Estimated by a model fitted to DFT

Formula  Functional  Remark  Result
F-43m BeS(100) on R-3 BaSnF6(01-12)  ML-r2SCAN+rVV10  -  work of separation per unit area 1.01 J/m^2
orthorhombic Nb₂C(100)/fcc Au(111) interface  ML-r2SCAN+rVV10  -  work of separation per unit area 3.31 J/m^2
tetragonal FePt(001)/hexagonal NbN(101̄2) interface  ML-r2SCAN+rVV10  -  work of separation per unit area 4.03 J/m^2
tetragonal TiAl₃(112)/orthorhombic LaGaO₃(001) interface  ML-r2SCAN+rVV10  this method failed a lab check: work of separation  work of separation per unit area 1.64 J/m^2
cubic TaN(100)/rhombohedral Bi₄Se₃(0001) interface  ML-r2SCAN+rVV10  -  work of separation per unit area 1.24 J/m^2
hexagonal TiB₂(0001)/tetragonal TiAl₃(112) interface  ML-r2SCAN+rVV10  -  work of separation per unit area 4.26 J/m^2
monoclinic As₂S₃(010)/tetragonal TlInTe₂(110) interface  ML-r2SCAN+rVV10  -  work of separation per unit area 0.28 J/m^2
P63/mmc Cr2AlC(0001) on Pm-3m FeNi3(110)  ML-r2SCAN+rVV10  -  work of separation per unit area 5.42 J/m^2
hexagonal Ru(101̄0)/α-Al(110) interface  ML-r2SCAN+rVV10  -  work of separation per unit area 4.26 J/m^2
Mg(0001)/Na₂O(111)  ML-r2SCAN+rVV10  this method failed a lab check: a work of adhesion's change between two substrates  interface separation energy 0.28 J/m^2
cubic LaRu₂(100)/cubic AlAs(100) interface  ML-r2SCAN+rVV10  this method failed a lab check: work of separation  work of separation per unit area 3.13 J/m^2
bcc Cr(100)/trigonal Sc₂C(011̄1) interface  ML-r2SCAN+rVV10  -  work of separation per unit area 2.39 J/m^2